Machine-learning estimates, not calculations

Formula	Symmetry	Case	Theory	Result
ZrO2	P42/nmc	0 state of Te on interstitial sites, tetragonal	ML-predicted r2SCAN	migration energy 1.04 eV
SiC	P63mc	Bi_C bound to a nearest-neighbour C vacancy [+1], 4H	estimated r2SCAN	hopping barrier for long-range diffusion 6.22 eV
litharge-type SnO	-	gallium atom occupying a tin site next to tellurium on the oxygen site	ML-predicted HSE06	binding energy (positive if they attract) (Ga_Sn(-1) + Te_O(0) → Ga_Sn–Te_O(-1)) 0.38 eV
β-Ga2O3	-	substitutional C on the Ga site with substitutional P on the Ga site as its nearest neighbour	surrogate HSE06	binding energy with the Fermi level at mid-gap 0.27 eV